Estimates, from a fitted model

Columns: ML-estimated band gap [electron volts]; ML-estimated formation enthalpy [eV/atom]; ML-estimated volume per atom [Å³/atom]
I41/amd O1.98S0.02Ti is 3.14 -3.24 11.43
Ta2ZrCuO8 is 2.24 -2.88 11.44
Li3KAl4O8 is 7.14 -3.04 11.31
MnH8I4Cl2 is 3.97 -0.42 21.9
HfTe6P2 is 0.71 -0.34 31.3
NaAsPb2O4 is 3.04 -1.42 17.42
AgSm(SbS3)2 is 1.38 -0.75 23.1
Yb3NbO7 is 3.92 -3.53 12.65